Calculated results with some random noise added

Crystal, System, Theory, Remark, Binding energy with the Fermi level at the host's own trapped hole's level [eV]
baddeleyite-type HfO2, first-neighbour pair formed by the S_O substitutional defect and Ta substituting for Hf, approximate HSE06, the host may rearrange around S_O–Ta_Hf(+7); S_O–Ta_Hf(+7) may not be converged; S_O(+8) may not be converged; a level of S_O–Ta_Hf may be missing, -1.85